{"compound": "Hf(0001) on LiF(001) (rock salt structure)", "method": "ML-r²SCAN+rVV10 with HSE06 band edges", "electron barrier height [eV]": 4.86}
{"compound": "CdSn₂As₂", "space_group": "I4₁/amd", "method": "ML-DFT-r2SCAN", "compression modulus [GPa]": 49.6}
{"compound": "TiNbRu₂", "space_group": "Pm3̄m", "method": "ML-DFT-r2SCAN", "Drude plasma energy ħΩ_p [eV]": 5.05}
{"compound": "In₀.₅Al₀.₁₂₅Ga₀.₃₇₅As–Hg₀.₁₈₇₅Zn₀.₈₁₂₅S₀.₀₆₂₅Te₀.₉₃₇₅ heterointerface, coherently strained to (001)-oriented InAs₀.₆₂₅P₀.₃₇₅", "method": "ML-HSE06+SOC", "remark": "this method failed a lab check", "barrier height for holes going from In₀.₅Al₀.₁₂₅Ga₀.₃₇₅As to Hg₀.₁₈₇₅Zn₀.₈₁₂₅S₀.₀₆₂₅Te₀.₉₃₇₅ [eV]": -0.07}
{"compound": "AlAs–AlₓGa₁₋ₓSb (x = 0.9375) heterointerface, coherently strained to (001)-oriented GaSb", "method": "ML-HSE06+SOC", "remark": "this method failed a lab check", "barrier height for electrons going from AlAs to Al₀.₉₃₇₅Ga₀.₀₆₂₅Sb [eV]": 0.68}
{"compound": "Mg7Ni3F20", "space_group": "Pmn21", "system": "temperature: 300", "method": "ML-DFT-r2SCAN", "average lattice thermal conductivity κ_L at 300 K without isotope scattering (Boltzmann transport equation, r2SCAN) [W/m·K]": 7.9}
{"compound": "Y3Co2Ga", "space_group": "P4/mmm", "method": "ML-DFT-r2SCAN", "Drude plasma energy ħΩ_p [eV]": 3.47}
{"compound": "Sn₂Se", "space_group": "Pnnm", "method": "ML-DFT-PBEsol", "E_form [eV atom⁻¹]": -0.23}
{"compound": "K₂MgH₂F₂", "space_group": "I4/mmm", "method": "ML-DFT-HSE06", "E_form [eV atom⁻¹]": -1.74}
{"compound": "Hf₂Sb₃", "space_group": "R3̄", "system": "Sb and Hf on each other's sites, charge: 0", "method": "ML-r²SCAN+rVV10", "formation energy of a close antisite pair [eV]": 3.57}
{"compound": "interface between Cu (111) and LaScO₃ (001) (orthorhombic perovskite structure)", "method": "ML-r²SCAN+rVV10", "remark": "this method failed a lab check", "work of interfacial separation per unit area [J/m^2]": 1.18}
{"compound": "SrRh₄In₂Ge₄", "space_group": "I4̄2m", "method": "ML-DFT-r2SCAN", "Drude plasma energy ħΩ_p [eV]": 1.15}
{"compound": "Ca9As2S6", "space_group": "P-31m", "method": "ML-r²SCAN+rVV10", "effective mass of electrons [m_0]": 0.50}
{"compound": "Sr₈HgBi₅(101)", "space_group": "I4̄", "method": "ML-DFT-r2SCAN", "E_surf [J/m^2]": 0.53}
{"compound": "Ni₇O₈", "space_group": "Cmmm", "method": "ML-DFT-HSE06", "high-frequency dielectric constant ε_∞": 5.88}
{"compound": "Pu2MgIn13CuRh", "space_group": "C2", "method": "ML-DFT-r2SCAN", "E_form [eV atom⁻¹]": -0.27}
{"compound": "CdGa2SnN4", "space_group": "I-42m", "system": "Cd migration by the vacancy mechanism, charge: 2, path: the easiest", "method": "ML-r²SCAN+rVV10 on a learned potential's paths", "diffusion barrier [eV]": 2.05}
{"compound": "Li₂SnPbO₄", "space_group": "Pm", "method": "ML-r²SCAN+U and HSE06", "high-frequency dielectric constant ε_∞": 4.26}
{"compound": "CsBaGd₂RuF₁₃", "space_group": "P1̄", "method": "ML-DFT-r2SCAN", "effective mass of electrons [m_0]": 33}
{"compound": "C14F18Au2N2Se2", "space_group": "Cmcm", "method": "ML-r²SCAN+rVV10", "effective mass of electrons [m_0]": 3.6}
{"compound": "lead nickelate(130)", "space_group": "Imma", "method": "ML-DFT-r2SCAN", "E_surf [J/m^2]": 0.94}
{"compound": "Sb2Te2O9", "space_group": "R-3c", "method": "ML-DFT-r2SCAN", "E_form [eV atom⁻¹]": -1.20}
{"compound": "Sm2(SO3)2(SO4)", "space_group": "C2/c", "method": "ML-DFT-r2SCAN", "high-frequency dielectric constant ε_∞": 3.03}
{"compound": "Y₄PS₂As", "space_group": "P2/m", "method": "ML-r²SCAN+rVV10", "compression modulus [GPa]": 92}